MgTi2 (Fd-3m, No. 227) by ML-DFT-LDA → bulk modulus 89 GPa